Machine-learning estimates, not calculations

{"compound": "R3̄m B₆P(0001) covered by Pm3̄m LaPd₃(111)", "method": "ML-estimated r2SCAN+rVV10", "remark": "this method failed a lab check: work of separation", "work of separation [J/m²]": 3.27}